Predictions of a model fitted to DFT for possibly hypothetical materials (not calculations).

ML-r2SCAN+U predicts that LaCo3O6 (P213, No. 198) has a predicted volume deformation potential of the minimum direct band gap of -0.44 eV.

ML-r2SCAN+rVV10 predicts that C8H8O2 (P21/c) has a predicted volume deformation potential of the minimum direct band gap of 1.39 eV.

ML-r2SCAN meta-GGA gives TeO3 (P4/nmm, No. 129) a predicted volume deformation potential of the minimum direct band gap of -8.40 eV.

ML-r2SCAN meta-GGA gives Sr2LaMn3O6 (Pbcm, No. 57) a predicted volume deformation potential of the minimum direct band gap of 0.79 eV.

ML-r2SCAN+U gives Co6MnO8 (Fm-3m, No. 225) a predicted volume deformation potential of the minimum direct band gap of 0.99 eV.

ML-r2SCAN+U gives Cs2PbMnF6 (Fm-3m, No. 225) a predicted volume deformation potential of the minimum direct band gap of 2.04 eV.

ML-r2SCAN+rVV10 predicts that O5H12Br3Cu2N (P-1) has a predicted volume deformation potential of the minimum direct band gap of 0.07 eV.

ML-r2SCAN+rVV10 predicts that Sr2LaInSe5 (Cmc21, No. 36) has a predicted volume deformation potential of the minimum direct band gap of 0.00 eV.

ML-r2SCAN+rVV10 gives Ca2SiO4 (Fd-3m, No. 227) a predicted volume deformation potential of the minimum direct band gap of -5.11 eV.

ML-r2SCAN+rVV10 gives RbLiNbCl6 (P-31c, No. 163) a predicted volume deformation potential of the minimum direct band gap of 0.12 eV.

ML-r2SCAN+U gives C12H30N2O7 (R3, No. 146) a predicted volume deformation potential of the minimum direct band gap of -1.22 eV.

ML-r2SCAN+U gives Ba3Fe2IrO9 (P-3m1, No. 164) a predicted volume deformation potential of the minimum direct band gap of 0.89 eV.

ML-r2SCAN+U gives Mg2MnO3(PO4) (Cm, No. 8) a predicted volume deformation potential of the minimum direct band gap of -1.78 eV.

ML-r2SCAN+rVV10 predicts that C5H10Pt2N4S2 (P2/c) has a predicted volume deformation potential of the minimum direct band gap of 2.50 eV.

ML-r2SCAN meta-GGA predicts that Y2W3O12 (C2/c) has a predicted volume deformation potential of the minimum direct band gap of -0.93 eV.

ML-r2SCAN+rVV10 gives Li4ZrTe4 (I-42m, No. 121) a predicted volume deformation potential of the minimum direct band gap of 1.34 eV.

ML-r2SCAN meta-GGA predicts that AgGaTe2 (Pna21, No. 33) has a predicted volume deformation potential of the minimum direct band gap of -3.78 eV.

ML-r2SCAN meta-GGA predicts that ThTe3 (P21/m, No. 11) has a predicted volume deformation potential of the minimum direct band gap of 4.07 eV.

ML-r2SCAN+U gives TcWO4 (I41md, No. 109) a predicted volume deformation potential of the minimum direct band gap of 2.76 eV.

ML-r2SCAN+rVV10 predicts that SrAg2F6 (P-1) has a predicted volume deformation potential of the minimum direct band gap of 0.47 eV.

ML-r2SCAN meta-GGA gives Na2SiO3 (P63/mcm) a predicted volume deformation potential of the minimum direct band gap of -5.23 eV.

ML-r2SCAN+rVV10 predicts that C14H30N8F4Pt (P-1) has a predicted volume deformation potential of the minimum direct band gap of 0.68 eV.

ML-r2SCAN+rVV10 gives BaCa3O4 (P63/mmc) a predicted volume deformation potential of the minimum direct band gap of 0.53 eV.

ML-r2SCAN meta-GGA gives CaSn4Te5 (R-3m, No. 166) a predicted volume deformation potential of the minimum direct band gap of 2.80 eV.

ML-r2SCAN meta-GGA predicts that LiGaOsO4 (R3) has a predicted volume deformation potential of the minimum direct band gap of 0.39 eV.

ML-r2SCAN+rVV10 predicts that C18H18N4NiHf6 (P-1, No. 2) has a predicted volume deformation potential of the minimum direct band gap of 1.49 eV.

ML-r2SCAN meta-GGA predicts that GeO(SeO3) (Pnma) has a predicted volume deformation potential of the minimum direct band gap of -5.75 eV.

ML-r2SCAN meta-GGA gives CdRh2Se4 (Fd-3m, No. 227) a predicted volume deformation potential of the minimum direct band gap of -0.88 eV.

ML-r2SCAN meta-GGA gives Rb2LiAlF6 (Pmm2, No. 25) a predicted volume deformation potential of the minimum direct band gap of -6.45 eV.

ML-r2SCAN+U predicts that SrCaNi(PO4)2 (P-1, No. 2) has a predicted volume deformation potential of the minimum direct band gap of -0.92 eV.

ML-r2SCAN meta-GGA predicts that MgAs2O6 (P63/mcm) has a predicted volume deformation potential of the minimum direct band gap of -6.41 eV.

ML-r2SCAN+rVV10 gives Ga2GeTe (I-42d, No. 122) a predicted volume deformation potential of the minimum direct band gap of -6.95 eV.